Please note that all values here are machine-learned estimates of the indicated method's results, not actual calculations or measurements. Some random noise has been added.

The best-site segregation energy for the In-on-Si substitution at the junction of TiAl2 and Si(001) (remark: an idealized interface), according to ML-r2SCAN, is -0.7 eV.
Modelling an extra Mo atom on the monolayer in the first coordination shell of a vacancy on the Mo sublattice in monolayer MoSe2 with ML-HSE06, one finds that the neutral binding energy (referenced to the two isolated neutral defects, positive if pairing is favoured) is 6.6 eV.
The short answer is that the ML-r2SCAN work of adhesion (energy per area to part the interface into relaxed surfaces, leaving the impurity where the energy is lower) for the In(101)/fluorite-type NiSi2(110) interface after the addition of 4.9 atoms/nm² of S (remark: not checked against measurements) is 0.4 J/m2.
ML-r2SCAN puts the minimum segregation energy (interface minus semiconductor interior, at the most favourable site) for a single Ru interstitial at the interface that Si(001) forms with amorphous Nb2O5 (remark: an idealized interface; a learned potential made the glass) at about -0.9 eV.
The predicted cumulative binding energy for the As2Si2V cluster in Ge (remark: all defects neutral), using ML-HSE06, is 2.67 eV.
Question: For the vacancy-dopant cluster P3ZnV in germanium, what is the vacancy-dopant cluster binding energy (amount by which the neutral cluster lies below all its isolated neutral parts) in ML-HSE06? Answer: about 5.3 eV.
The entry for Sn(100) on zircon-type ZrSiO4(100) with 0.50 ML of O between them (remark: this method failed a lab check: a work of adhesion's change between two substrates) records the ML-r2SCAN+rVV10 relaxed separation work as 1.3 J/m2.
